junction between InGaAs (In content 75%) and In0.125Al0.875As0.4375Sb0.5625, coherently strained to (001)-oriented In0.25Ga0.75As by ML-HSE06 + spin-orbit coupling (remark: this method failed a lab check) → barrier height for electrons going from In0.75Ga0.25As to In0.125Al0.875As0.4375Sb0.5625 0.83 eV
junction between MgSe and InAlP (In content 37.5%), coherently strained to (001)-oriented GaSb by ML-HSE06 + spin-orbit coupling (remark: this method failed a lab check) → barrier height for electrons going from MgSe to In0.375Al0.625P -0.55 eV